1. trigonal W8Se11S14 (space group P-3, trigonal): ML-r2SCAN+rVV10 predicted bandgap energy 1.19 eV
2. orthorhombic Y2GaGe (space group Amm2, orthorhombic): ML-r2SCAN predicted bandgap energy 0.00 eV
3. SrRh2Zn2 (space group I4/mmm): ML-r2SCAN predicted bandgap energy 0.00 eV
4. orthorhombic Ta5Pd (space group Cmmm, orthorhombic): ML-r2SCAN predicted bandgap energy 0.00 eV
5. tetragonal KBiCu2F8 (space group I422, tetragonal): ML-r2SCAN0 predicted bandgap energy 6.04 eV
6. tetragonal AgLiMg2As2 (space group I-42d, tetragonal): ML-r2SCAN predicted bandgap energy 1.13 eV
7. rhombohedral Ba6BiSc(BO3)6 (space group R-3, rhombohedral): ML-r2SCAN+rVV10 predicted bandgap energy 4.30 eV
8. hexagonal Co7Ge (space group P63/m, hexagonal): ML-r2SCAN+rVV10 predicted bandgap energy 0.00 eV
9. tetragonal RbNiO2 (space group I-42d, tetragonal): ML-r2SCAN+U predicted bandgap energy 1.65 eV
10. RbScS2 (space group P63/mmc): ML-r2SCAN predicted bandgap energy 2.23 eV
11. CuTiW(NO4)3 (space group Cc): ML-r2SCAN+U predicted bandgap energy 0.90 eV
12. orthorhombic Y2Co3Ge5 (space group Ibam, orthorhombic): ML-r2SCAN predicted bandgap energy 0.00 eV
13. rhombohedral AmSH (space group R-3m, rhombohedral): ML-r2SCAN+rVV10 predicted bandgap energy 0.00 eV
14. tetragonal GdTa4Rh5 (space group P4/mmm, tetragonal): ML-r2SCAN predicted bandgap energy 0.00 eV
15. BaAg2GeF8 (space group P2/m): ML-r2SCAN predicted bandgap energy 2.35 eV
16. tetragonal Hf3Cr2Ir6 (space group P4/mmm, tetragonal): ML-r2SCAN predicted bandgap energy 0.00 eV